AlRu<sub>3</sub>Sb<sub>4</sub> has an ML-estimated highest optical phonon frequency of 330 wavenumbers at room temperature.

# ML-estimated optical dielectric constant of Pb<sub>0.78</sub>Sn<sub>0.22</sub>Te: 28.7